To the reader: each result here is what a machine-learned model estimates the named functional would give, not a calculation or measurement. Some random noise has been added.

With exchange and correlation described by estimated r2SCAN, the best-site segregation energy for substitutional Al on the Si site at the SiGe(110) face beneath a layer of Tm (hcp) (remark: an idealized interface) is -1.23 eV.
With the estimated r2SCAN functional, the segregation energy (energy change on moving the dopant from inside the semiconductor to its most stable interface site) for the Cr_i defect at the plane of contact between amorphous Al0.6Nd0.4O1.5 and Si(001) (remark: an idealized interface; a learned potential made the glass) works out to 0.5 eV.
Our estimated r2SCAN estimate of the dopant segregation energy for interstitial Li at the SiGe(110) face beneath a layer of CoSi2 (fluorite type) (remark: an idealized interface) is -0.4 eV.
For the segregation energy per atom (most stable interface position minus a position inside the semiconductor) for the Ti_i defect at the interface of SiGe(001) with an overlayer of Eu (bcc) (remark: an idealized interface), the estimated r2SCAN value is -1.51 eV.
